Surrogate-model predictions

Fm-3m Th(100) on Pbcn W2C(111) was studied in surrogate r2SCAN+rVV10, where its separation work equals 3.9 J m-2. Within surrogate r2SCAN+rVV10, the ThSe(100) (Fm-3m)/Sr2Ta2O7(010) (Cmcm) interface (remark: this method failed a lab check: work of separation) is found to have a separation work of 0.9 J m-2. Within surrogate r2SCAN+rVV10, the Bi2Ir2O7(110) (Fd-3m)/TiO2(101) (I41/amd) interface (remark: this method failed a lab check: work of separation) is found to have a separation work of 1.4 J m-2. Within surrogate r2SCAN+rVV10, Pm-3m TmTl(100) on Fd-3m ZrW2(100) is found to have a separation work of 3.6 J m-2. Within surrogate r2SCAN+rVV10, the TaS2(0001) (P63/mmc)/Si(111) (Fd-3m) interface (remark: this method failed a lab check: work of separation) is found to have a separation work of 1.6 J m-2. Fd-3m SrPd2(111) on P63/mmc Er(0001) was studied in surrogate r2SCAN+rVV10, where its separation work equals 2.5 J m-2. Within surrogate r2SCAN+rVV10, the ZrS(001) (P4/nmm)/Sn(110) (I41/amd) interface is found to have a separation work of 0.8 J m-2. Within surrogate r2SCAN+rVV10, the AuZn(111) (Pm-3m)/MgB2(10-11) (P6/mmm) interface is found to have a separation work of 2 J m-2. Within surrogate r2SCAN+rVV10, the CaZrO3(001) (Pnma)/ZrGeO4(001) (I41/a) interface is found to have a separation work of 1.7 J m-2. the ThOSe(001) (P4/nmm)/Sb2S3(100) (Pnma) interface was studied in surrogate r2SCAN+rVV10, where its separation work equals 0.2 J m-2. Within surrogate r2SCAN+rVV10, Pm-3m LuMg(100) on Pmmn CuTe(001) is found to have a separation work of 2.2 J m-2. Within surrogate r2SCAN+rVV10, Fm-3m ZrN(100) on I4/m Nb21S8(100) is found to have a separation work of 3 J m-2. Within surrogate r2SCAN+rVV10, the Ti2GaN(0001) (P63/mmc)/MgAl2C2(0001) (P-3m1) interface (remark: this method failed a lab check: work of separation) is found to have a separation work of 3 J m-2. the CoPt(101) (P4/mmm)/V3S(101) (I-42m) interface was studied in surrogate r2SCAN+rVV10, where its separation work equals 3.8 J m-2. the Ir(100) (Fm-3m)/NdMg2(110) (Fd-3m) interface was studied in surrogate r2SCAN+rVV10, where its separation work equals 4.3 J m-2. Within surrogate r2SCAN+rVV10, Pm-3m BaMoO3(100) on Pnma FeB(110) is found to have a separation work of 2.8 J m-2.